ML estimates for materials that may not exist (not calculations):

- BaSCuIn in Amm2: ML-DFT-r2SCAN cohesive energy with spin-orbit coupling 3.7 eV/atom
- intermetallic In2Cu7Pd4Pt3 in C2/m: ML-DFT-r2SCAN cohesive energy with spin-orbit coupling 4.2 eV/atom
- intermetallic Hf2Mo in I4/mmm: ML-DFT-r2SCAN cohesive energy with spin-orbit coupling 5.9 eV/atom
- Ti3IrLa2N (titanium iridium lanthanum nitride) in Fd-3m: ML-DFT-r2SCAN cohesive energy with spin-orbit coupling 5.5 eV/atom
- Sc4AlPS2 in P2/m: ML-DFT-r2SCAN cohesive energy with spin-orbit coupling 5.2 eV/atom
- ZrZn3SnW6O22 in P-1: ML-DFT-r2SCAN cohesive energy with spin-orbit coupling 5.9 eV/atom
- TlPbPS4 in Pnma: ML-r2SCAN+rVV10 cohesive energy with spin-orbit coupling 3.3 eV/atom
- Mg2TeO in I-42d: ML-r2SCAN+rVV10 cohesive energy with spin-orbit coupling 4.0 eV/atom